All results below come from a machine-learned surrogate that estimates what the named method would give; none is a calculation or measurement. Some random noise has been added.

The ML-predicted HSE06 data give the neutral complex binding energy for the 1NN complex of an extra Ag atom between lattice sites with the Cr_i defect in BAs as 0.6 eV.
The segregation energy (dopant energy at the best interface site minus that inside the semiconductor) obtained with ML-predicted r2SCAN for the Er3Si5/Ge(001) heterointerface hosting W at an interstitial site (remark: an idealized interface) is about -2.77 eV.
Estimated work of separation (relaxed, with the impurity staying on whichever surface gives the lower energy) for Pd(111) on Ta2C(01-12) (anti-CdI2 structure) with 9.9 C atoms per square nanometre trapped beneath the film (remark: this method has passed no lab check, and failed one on pairs that react) (ML-predicted r2SCAN+rVV10): 3.0 J/m².
For the nearest-neighbour configuration of a single Ni interstitial and an interstitial Li atom in CeO2, the neutral-pair binding energy (positive when the pair is more stable than its separate neutral parts) at the ML-predicted HSE06 level of theory is about 0.8 eV.
According to ML-predicted r2SCAN, the interface segregation energy for substitutional Zn on the Si site in the interfacial region of ZrNi2Si2/Si(001) (remark: an idealized interface) equals -2.2 eV.
The ML-predicted r2SCAN+rVV10 data give the relaxed work of separation for Au(001) on rock salt-type NaCl(001) with Cr at 0.89 monolayer coverage where the two meet (remark: this method failed a lab check: a work of adhesion's change between two substrates) as about 0.4 J/m2.
If you need the pair binding energy for a defect pair in monolayer MoSe2 with Ag on the Mo sublattice next to a single C atom replacing Se (remark: all defects neutral), ML-predicted HSE06 gives 1.1 eV.
Result for an overlayer of Cu(001) on Al-ended 211 MAX-type V2AlC(0001) with P at 1/3 monolayer coverage at the buried interface (remark: this method has passed no lab check, and failed one on pairs that react), ML-predicted r2SCAN+rVV10 level, relaxed work of separation: 1.8 J/m2.
As for interstitial Cr at the junction of Mo and Si(001) (remark: an idealized interface), the bulk-to-interface segregation energy with ML-predicted r2SCAN comes out at about -2.16 eV.
Based on ML-predicted HSE06, the stepwise interstitial binding energy for silicon containing one Ti atom in an interstitial position attached to a vacancy with three C on neighbouring lattice sites (remark: all defects neutral) is estimated at 4.6 eV.
For the pair stabilization energy (energy saved by combining two neutral defects into a neutral complex) of Mg on the Ge sublattice directly beside an extra Na atom between lattice sites in germanium, ML-predicted HSE06 yields 1.5 eV.
As for the Ga3V complex in Ge after capturing interstitial Cr, the sequential binding energy (energy with which the preformed neutral cluster holds one further neutral interstitial) with ML-predicted HSE06 comes out at about 2.9 eV.
Entry for Cr(110) bonded to YOF(0001) (rhombohedral oxyfluoride structure) with a sheet density of 1.3e15 B atoms per cm² in between (remark: this method failed a lab check: a work of adhesion's change between two substrates): ML-predicted r2SCAN+rVV10 relaxed work of separation (cost per unit area of detaching the film, with the impurity on the more favourable face) = 0.46 J/m2.
Estimated segregation energy (energy change on moving the dopant from inside the semiconductor to its most stable interface site) for interstitial Nb at the CoSi2/Si(111) interface (remark: an idealized interface) (ML-predicted r2SCAN): -2.13 eV.
The ML-predicted HSE06 functional places the pair binding energy (neutral charge states, negative if unbound) for the 1NN complex of interstitial Nb with a single Mn atom replacing W in WS2 (P63/mmc) at about 2.0 eV.
Our ML-predicted r2SCAN+rVV10 estimate of the interfacial work of separation (both surfaces relaxed, impurity retained by the one that binds it more strongly) for YOF(0001) (rhombohedral oxyfluoride structure) covered first with N at 8.1 atoms per nm² and then with Co(0001) (remark: this method failed a lab check: a work of adhesion's change between two substrates) is 0.5 J/m2.
[ML-predicted HSE06] The pairing energy (isolated neutral defects minus neutral pair, positive if bound) for a complex of C at an interstitial site and interstitial Al at nearest-neighbour separation in SiGe, ordered as zinc blende (the real alloy is random) is about 1.9 eV.
The binding energy (separated minus paired, all defects neutral) obtained with ML-predicted HSE06 for the centre in In0.5Ga0.5As, with In and Ga in alternate (001) planes (the real alloy is mostly random) resulting from the capture of the O interstitial by a vacancy on the Ga sublattice is 1.05 eV.
